Formula; Space group; Functional; Result
Y2Sc2InGa; C2/m, monoclinic; ML-r2SCAN meta-GGA; rms Fermi velocity 2.55 ×10⁵ m/s
BaHfScInO6; R3; ML-r2SCAN meta-GGA; ionic permittivity 16.8